Estimates, from a fitted model

Columns: ML-estimated shear modulus [GPa]; ML-estimated bulk modulus K [GPa]; ML-estimated Debye temperature [K]; ML-estimated thermal conductivity κ [W m⁻¹ K⁻¹]; ML-estimated formation enthalpy [eV/atom]
C2/c MnWHSO₇ = 25.3, 47.5, 316, 1.83, -1.8
Ba₀.₉₂Pd₄Sb₂.₉Si₉.₁ = 44.3, 103, 323, 9.9, -0.35
Na₀.₉Ba₀.₁ = 2.78, 7.3, 148, 40.8, -0.02
Si₀.₉₄Hf₀.₀₆S₂ = 10.9, 18.0, 252, 3.97, -0.9
C2/m SbF₅ = 14.2, 14.7, 230, 2.58, -2.3
Tm2CaAl2O7 = 110, 189, 600, 3.04, -3.7
MgH4SeO6 = 22.0, 35.1, 416, 1.82, -1.4
Dy₂Mn₁₅Si₂ = 68, 107, 386, 3.86, -0.24